Surrogate-model predictions

{"formula": "baddeleyite-type HfO₂", "case": "Be replacing Hf next to Co in an interstitial position (Be_{Hf}–Coᵢ)", "xc": "estimated HSE06 hybrid DFT", "remark": "shallow levels aren't counted", "(−/2−) CTL below the CBM [eV]": 1.02}